Estimated by a model fitted to DFT

Compound; Functional; Remark; Ideal work of separation [J/m^2]
Pm-3m TmIn3(110) on P63/mmc Zr(10-10); surrogate r2SCAN+rVV10; -; 2.72
I4/mmm In(110) on R-3c NdAlO3(01-12); surrogate r2SCAN+rVV10; this method failed a lab check: work of separation; 0.92
trigonal Nd2O2Se(0001)/orthorhombic LaYO3(110) stack; surrogate r2SCAN+rVV10; -; 1.16
tetragonal Mn3Ga(001)/tetragonal NbPd3(001) stack; surrogate r2SCAN+rVV10; -; 4.74
orthorhombic HfSi(001)/rhombohedral NaInS2(10-11) stack; surrogate r2SCAN+rVV10; this method failed a lab check: work of separation; 1.4
Pm-3m FeNi3(111) on Fm-3m Pt(111); surrogate r2SCAN+rVV10; -; 4.47
Fm-3m K2Te(111) on R-3 La4Ti3O12(0001); surrogate r2SCAN+rVV10; -; 0.97
P63/mmc Cd(0001) on P63/mmc NiSb(10-11); surrogate r2SCAN+rVV10; -; 1.66